Estimated by a model fitted to DFT

We ran ML-r2SCAN+rVV10 on hcp Tl(0001) grown on rhombohedral CdCl2(0001) (remark: this method failed a lab check: work of separation) and found that its work of separation is 0.31 J/m². We ran ML-r2SCAN+rVV10 on hexagonal Ru(0001) grown on tetragonal Ag2BaGeS4(100) (remark: this method failed a lab check: work of separation) and found that its work of separation is 1.8 J/m². When hexagonal ZrB2(11-20) grown on hexagonal AuSn(10-10) is calculated with ML-r2SCAN+rVV10, the work of separation is 2.43 J/m². When monoclinic Co2Al9(101) grown on C15 PrMg2(111) is calculated with ML-r2SCAN+rVV10, the work of separation is 2.69 J/m². We ran ML-r2SCAN+rVV10 on tetragonal Sn(101) grown on cubic ZrN(100) and found that its work of separation is 1.39 J/m². When fcc Pd(100) grown on tetragonal SmSF(001) is calculated with ML-r2SCAN+rVV10 (remark: this method failed a lab check: work of separation), the work of separation is 2.05 J/m². We ran ML-r2SCAN+rVV10 on I4/mcm Co2B(110) on I41md TaAs(103) and found that its work of separation is 3.25 J/m². When orthorhombic Nb2C(100) grown on tetragonal Ba2CaWO6(001) is calculated with ML-r2SCAN+rVV10 (remark: this method failed a lab check: work of separation), the work of separation is 2.08 J/m². We ran ML-r2SCAN+rVV10 on tetragonal Hf2Ge(112) grown on trigonal SrMg2N2(0001) (remark: this method failed a lab check: work of separation) and found that its work of separation is 2.12 J/m². We ran ML-r2SCAN+rVV10 on B2 YAg(110) grown on tetragonal Zr5Te4(110) and found that its work of separation is 1.46 J/m². When face-centered cubic Ag(110) grown on L21 Co2FeAl(100) is calculated with ML-r2SCAN+rVV10, the work of separation is 2.91 J/m². When P4/nmm TaMoN(001) on I41md NbP(001) is calculated with ML-r2SCAN+rVV10, the work of separation is 2.71 J/m². When hexagonal Ru(0001) grown on rhombohedral TlBiS2(0001) is calculated with ML-r2SCAN+rVV10 (remark: this method failed a lab check: work of separation), the work of separation is 0.96 J/m². We ran ML-r2SCAN+rVV10 on β-W(111) grown on cubic Ir(111) and found that its work of separation is 6.38 J/m². When P6/mmm LaCu2(10-11) on P4/nmm SrHBr(001) is calculated with ML-r2SCAN+rVV10 (remark: this method failed a lab check: work of separation), the work of separation is 0.33 J/m². When tetragonal Bi2O2Te(101) grown on hexagonal Nd2O3(0001) is calculated with ML-r2SCAN+rVV10, the work of separation is 0.54 J/m². When hexagonal BaAg5(11-21) grown on cubic YbHg(110) is calculated with ML-r2SCAN+rVV10, the work of separation is 1.67 J/m². When orthorhombic Cu3Sn(100) grown on rhombohedral GaF3(01-12) is calculated with ML-r2SCAN+rVV10 (remark: this method failed a lab check: work of separation), the work of separation is 0.46 J/m². We ran ML-r2SCAN+rVV10 on SiC(110) [F-43m] grown on rhombohedral Sb2Te3(0001) and found that its work of separation is 0.8 J/m². When cubic La(111) grown on cubic LaPt2(111) is calculated with ML-r2SCAN+rVV10, the work of separation is 2.57 J/m². We ran ML-r2SCAN+rVV10 on hexagonal TaB2(10-11) grown on rhombohedral Ti5Al2C3(0001) and found that its work of separation is 4.52 J/m². We ran ML-r2SCAN+rVV10 on α-MoB(001) grown on cubic Rb3AuO(110) (remark: this method failed a lab check: work of separation) and found that its work of separation is 0.55 J/m². When orthorhombic AuSn4(110) grown on cubic V3Si(110) is calculated with ML-r2SCAN+rVV10, the work of separation is 3.41 J/m². When P3221 CaIr2P2(10-10) on I-42d CuGaS2(101) is calculated with ML-r2SCAN+rVV10, the work of separation is 1.18 J/m².